Estimated by a model fitted to DFT

ML-HSE06 gives the first-neighbour pair formed by Ge on the In sublattice and a single Ge atom replacing In in bixbyite In2O3 in Ia-3 a binding energy (positive if they attract) (Ge_In(+1) + Ge_In(+1) → Ge_In–Ge_In(+2)) of -0.3 eV.
surrogate HSE06 gives Sr on Ca's site next to interstitial O in α-CaF2 a binding energy of the complex formed via Sr_Ca(0) + O_i(-1) → Sr_Ca–O_i(-1) of 0.31 eV.